Estimates from a network trained on simulations for materials that may not exist:

RbMn2TlMo2F12 (P-31c) was studied in ML-r²SCAN+U, where its estimated band gap equals 3.91 eV.

orthorhombic SrZr (Cmcm, #63) was studied in ML-r²SCAN, where its estimated band gap equals 0.00 eV.

BaOs4Si4 (I4/m) was studied in ML-r²SCAN, where its estimated band gap equals 0.00 eV.

tetragonal MgVRh (I4/mmm, #139) was studied in ML-r²SCAN, where its estimated band gap equals 0.00 eV.

Within ML-r²SCAN, trigonal ZnGeWO₆ (P312, #149) is found to have an estimated band gap of 2.68 eV.

Within ML-r²SCAN, Ba3Al6Fe2Ge7 (P4mm) is found to have an estimated band gap of 0.00 eV.

orthorhombic Nb₂IrGa (Fddd, #70) was studied in ML-r²SCAN, where its estimated band gap equals 0.00 eV.

Within ML-r²SCAN+rVV10, monoclinic Na₃Ca₄Se₆Cl₂₃ (C2/m, #12) is found to have an estimated band gap of 2.11 eV.